Crystal; Symmetry; Functional; E_vac − EF [eV]
(20-1) Th3Ti12Mn6Sn2Ge surface; Pm, #6; ML-DFT-r2SCAN; 3.6